{"formula": "CaBeAlSiAs", "sg": "No. 156", "xc": "ML-r²SCAN", "shear elastic modulus [GPa]": 51}
{"formula": "Sc4TaSnH9", "sg": "No. 123", "xc": "ML-r²SCAN", "shear elastic modulus [GPa]": 49}